Predictions of a model fitted to DFT for materials that may not exist (not calculations)

* Au5CaF8 [I-4, No. 82]: ML-r2SCAN bulk modulus 48.6 GPa
* Ge2MgSrS4 [Pc, No. 7]: ML-r²SCAN+rVV10 bulk modulus 41.2 GPa
* ScHfRuPd [F-43m]: ML-r2SCAN bulk modulus 162 GPa
* In2Pd3Hf [P4/mmm, No. 123]: ML-r2SCAN bulk modulus 139 GPa
* PrCoC6N6 [P6_3/mmc, No. 194]: ML-r2SCAN bulk modulus 54 GPa
* Hf6B3AsP2C6 [Cmc2_1, No. 36]: ML-r2SCAN bulk modulus 196 GPa
* Ga3RuCa2 [P6_3/mmc, No. 194]: ML-r2SCAN bulk modulus 80 GPa
* Bi2SnGa2 [I4/mmm, No. 139]: ML-r²SCAN+rVV10 bulk modulus 50.3 GPa
* GaIrNiSr [R3m, No. 160]: ML-r2SCAN bulk modulus 84 GPa
* In2Ca4Sr4Sb8O31 [P-1, No. 2]: ML-r²SCAN+rVV10 bulk modulus 128 GPa
* HgAuMg [F-43m, No. 216]: ML-r²SCAN+rVV10 bulk modulus 75 GPa
* ZnBa2SbS5 [Pmmn, No. 59]: ML-r²SCAN+rVV10 bulk modulus 42.3 GPa